The numbers that follow are not calculations or measurements: all are machine-learned estimates of what the specified method would give. Some random noise has been added.

Our ML-predicted r2SCAN+rVV10 estimate of the relaxed film-substrate work of separation for the Co(0001)/Sr-ended SrHfO3(101) (orthorhombic perovskite structure) interface with F at 0.14 monolayer coverage (remark: this method failed a lab check: a work of adhesion's change between two substrates) is about 1.34 J/m².
The table lists the ML-predicted r2SCAN interfacial segregation energy for substitutional Zn on the Si site at the amorphous Ho2Si2O7/Si(001) interface (remark: an idealized interface; a learned potential made the glass) as -0.6 eV.
The ML-predicted r2SCAN data give the interfacial dopant segregation energy for As on a host lattice site at the interface of ScGe on SiGe(001) (remark: an idealized interface) as -0.4 eV.
Applied to the Fe interstitial at the interface of Si(001) with an overlayer of LaGe (remark: an idealized interface), ML-predicted r2SCAN gives the segregation energy (dopant energy at the best interface site minus that inside the semiconductor) as -1.9 eV.
In ML-predicted HSE06, the sequential binding energy (energy with which the preformed neutral cluster holds one further neutral interstitial) associated with an extra vanadium atom between lattice sites held at a complex of one vacancy and three N on adjoining lattice sites in Ge (Fd-3m) is 4.0 eV.
Entry for a cluster of one P and two In substituted next to a vacancy in germanium (remark: all defects neutral): ML-predicted HSE06 total cluster binding energy = 3.4 eV.
Method: ML-predicted r2SCAN; property: relaxed work of adhesion; structure: Al(111) on B-ended aluminium diboride-type TaB2(0001) with Mg at a coverage of 1/3 ML trapped beneath the film (remark: not checked against measurements); value: 1.4 J/m².
The ML-predicted r2SCAN value of the interface segregation energy (lowest-energy interface site minus semiconductor bulk site) for a single Li interstitial at the buried interface of VIr-covered Si(111) (remark: an idealized interface) is about -1.2 eV.
We consider Sb(0001) bonded to FeB-type TiSi(210) with Cr at a coverage of 1.33 ML in between (remark: not checked against measurements), for which the ML-predicted r2SCAN relaxed film-substrate work of separation is 2.0 J/m2.
The ML-predicted r2SCAN functional places the relaxed film-substrate work of separation for Nb(110) on Si-ended La2SiO5(010) (X1 oxyorthosilicate structure) with S at 9.7 atoms per nm² trapped beneath the film (remark: not checked against measurements) at about 0.2 J/m².
The predicted best-site segregation energy (interface minus semiconductor interior) for substitutional P on the Si site sitting between the VNi3 film and the Si(110) surface (remark: an idealized interface), using ML-predicted r2SCAN, is -1.1 eV.
Note that the ML-predicted r2SCAN impurity-modified work of separation for the Rh(001)/ZnGa2O4(001) (spinel structure) interface after the addition of 0.80 ML of N (remark: not checked against measurements) is about 0.01 J/m².
This section concerns the Si-on-La substitution immediately neighbouring a single Zr interstitial in rhombohedral LaAlO3, whose defect-pair binding energy (all species neutral, positive for attraction) in ML-predicted HSE06 is 7.39 eV.
